Machine-learning estimates for known or invented materials (not simulated directly)

ML-r2SCAN+rVV10 with HSE06 band edges predicts that interstitial H in Ga4Sb3As (P-43m) (in the growth that favours it most) (remark: further charges may be stable) has a formation energy ΔE_f with the Fermi level at the center of the bandgap of 1.88 eV.
ML-r2SCAN with HSE06 band edges gives the H_i defect in potassium uranate (I4/mmm) (in the growth regime where the defect forms most readily) (remark: further charges may be stable) a formation energy ΔE_f with the Fermi level at the center of the bandgap of 0.39 eV.